Machine-learning estimates, not calculations

Task: estimate the surrogate r²SCAN+rVV10 result for the hexagonal WC(10-10)/hexagonal NbAu2(10-10) interface.
Answer: work of separation W_sep 5.4 J m⁻²

Q: What does surrogate r²SCAN+rVV10 give for the orthorhombic perovskite SrNbO3(010)/cubic MgAu(111) interface?
A: The work of separation W_sep is 1.7 J m⁻².

Task: estimate the surrogate r²SCAN+rVV10 result for P63/mmc Ta3AlC2(0001) on P-6m2 MoP(0001).
Answer: work of separation W_sep 6.3 J m⁻²

Task: estimate the surrogate r²SCAN+rVV10 result for CaTiO3(100) covered by Pt(001) (remark: this method failed a lab check: a work of adhesion's change between two substrates).
Answer: work of separation W_sep 1.1 J m⁻²

Task: estimate the surrogate r²SCAN+rVV10 result for the D03 Fe3Si(100)/face-centered cubic Al(110) interface.
Answer: work of separation W_sep 3.7 J m⁻²

Q: What does surrogate r²SCAN+rVV10 give for the cubic LaNi2(100)/cubic CoGa(110) interface?
A: The work of separation W_sep is 2.9 J m⁻².

Task: estimate the surrogate r²SCAN+rVV10 result for C-terminated Ti3AlC(111) covered by AgMg(110) (remark: this method has passed no lab check, and failed one on pairs that react).
Answer: work of separation W_sep 2.8 J m⁻²

Task: estimate the surrogate r²SCAN+rVV10 result for the MgCu2-type ScNi2(111)/cubic LaPd3(110) interface.
Answer: work of separation W_sep 3.7 J m⁻²

Task: estimate the surrogate r²SCAN+rVV10 result for the hexagonal Ti(10-10)/tetragonal Ca4As2O(001) interface (remark: this method failed a lab check: work of separation).
Answer: work of separation W_sep 1.9 J m⁻²

Task: estimate the surrogate r²SCAN+rVV10 result for Fd-3m LiGa(111) on Fm-3m RaF2(111) (remark: this method failed a lab check: work of separation).
Answer: work of separation W_sep 1 J m⁻²

Q: What does surrogate r²SCAN+rVV10 give for the hexagonal Hf(10-10)/orthorhombic NiSi(111) interface?
A: The work of separation W_sep is 4.3 J m⁻².

Task: estimate the surrogate r²SCAN+rVV10 result for the TaN(10-10) (P-6m2)/tetragonal AgGaSe2(103) interface (remark: this method failed a lab check: work of separation).
Answer: work of separation W_sep 0.6 J m⁻²

Task: estimate the surrogate r²SCAN+rVV10 result for the tetragonal Sr2Nb5O9(001)/tetragonal Ba2Nb5O9(001) interface.
Answer: work of separation W_sep 2.7 J m⁻²

Task: estimate the surrogate r²SCAN+rVV10 result for the cubic FeRh(111)/cubic RuAl(110) interface.
Answer: work of separation W_sep 3.9 J m⁻²

Q: What does surrogate r²SCAN+rVV10 give for the bcc Cr(110)/hexagonal C(0001) interface?
A: The work of separation W_sep is 1.2 J m⁻².

Q: What does surrogate r²SCAN+rVV10 give for the orthorhombic PdGe(111)/B2 NdHg(110) interface?
A: The work of separation W_sep is 2.3 J m⁻².

Q: What does surrogate r²SCAN+rVV10 give for the face-centered cubic Au(111)/tetragonal CuAu(001) interface?
A: The work of separation W_sep is 3 J m⁻².

Task: estimate the surrogate r²SCAN+rVV10 result for the NaCl-type InTe(100)/cubic Cu3Au(111) interface.
Answer: work of separation W_sep 1.4 J m⁻²

Task: estimate the surrogate r²SCAN+rVV10 result for the cubic RhSi(100)/hexagonal Zr(0001) interface.
Answer: work of separation W_sep 4 J m⁻²

Q: What does surrogate r²SCAN+rVV10 give for the tetragonal NbPd3(101)/cubic K2O(111) interface (remark: this method failed a lab check: work of separation)?
A: The work of separation W_sep is 1.2 J m⁻².

Q: What does surrogate r²SCAN+rVV10 give for the cubic LaPd3(100)/tetragonal ZnSnP2(110) interface (remark: this method failed a lab check: work of separation)?
A: The work of separation W_sep is 2.3 J m⁻².

Task: estimate the surrogate r²SCAN+rVV10 result for Cmcm YGe(001) on Fm-3m PbS(100) (remark: this method failed a lab check: work of separation).
Answer: work of separation W_sep 1.2 J m⁻²

Q: What does surrogate r²SCAN+rVV10 give for the tetragonal TiAl(110)/B3 BeTe(100) interface (remark: this method failed a lab check: work of separation)?
A: The work of separation W_sep is 1.9 J m⁻².

Q: What does surrogate r²SCAN+rVV10 give for the tetragonal Zr2Ni(110)/hexagonal Ho(0001) interface?
A: The work of separation W_sep is 3.1 J m⁻².

Task: estimate the surrogate r²SCAN+rVV10 result for Rh(001) on BaO-ended BaSnO3(001) (cubic perovskite structure) (remark: this method failed a lab check: a work of adhesion's change between two substrates).
Answer: work of separation W_sep 1.1 J m⁻²

Task: estimate the surrogate r²SCAN+rVV10 result for the orthorhombic MoGe2(100)/tetragonal Zr3GeO8(001) interface (remark: this method failed a lab check: work of separation).
Answer: work of separation W_sep 1 J m⁻²

Task: estimate the surrogate r²SCAN+rVV10 result for the hexagonal Ta2AlC(0001)/tetragonal Cs2HgO2(110) interface (remark: this method failed a lab check: work of separation).
Answer: work of separation W_sep 2.6 J m⁻²

Q: What does surrogate r²SCAN+rVV10 give for P-6m2 WC(11-20) on Pnma NdBO3(100) (remark: this method failed a lab check: work of separation)?
A: The work of separation W_sep is 1.9 J m⁻².

Task: estimate the surrogate r²SCAN+rVV10 result for the monoclinic Co2Al9(001)/AlB2-type ThNi2(10-10) interface.
Answer: work of separation W_sep 4.3 J m⁻²

Q: What does surrogate r²SCAN+rVV10 give for the hexagonal close-packed Os(0001)/hexagonal WS2(0001) interface (remark: this method failed a lab check: work of separation)?
A: The work of separation W_sep is 1.2 J m⁻².

Task: estimate the surrogate r²SCAN+rVV10 result for the hexagonal Cd(0001)/monoclinic ScTaO4(010) interface (remark: this method failed a lab check: work of separation).
Answer: work of separation W_sep 0.5 J m⁻²

Q: What does surrogate r²SCAN+rVV10 give for the cubic LaPt2(100)/tetragonal Mo2B(001) interface?
A: The work of separation W_sep is 3.7 J m⁻².